Neural-network predictions for real and hypothetical materials.

With ML-r2SCAN+U+rVV10, we obtain for CdPu<sub>4</sub>Ca<sub>3</sub>F<sub>24</sub> (Pmc2<sub>1</sub>) a bulk modulus of 78 GPa.